an ML model of a dielectric-dependent hybrid with spin–orbit coupling gives a KSb0.75Nb0.25O3/NaSb0.5Ta0.5O3 heterostructure, strained to BaTiO3 (001) (remark: this method failed a lab check) a valence-band edge of KNb0.25Sb0.75O3 above that of NaTa0.5Sb0.5O3 of 0.06 eV. ML-DFT (r2SCAN) predicts that Sc2ZrO5 in Pnma (remark: without LO-TO splitting) has a top zone-centre optical mode of 737 1/cm. ML-r²SCAN+rVV10 gives bilayer MnI2 (remark: this method failed a lab check) a reversible work of separation per unit interface area of 0.198 J/m2. ML-HSE06 on a learned potential's paths gives vacancy-mediated zinc self-diffusion in Zn4InYO7 in P63/mmc (ion charge: 2, path: the easiest) a migration barrier of 1.22 eV.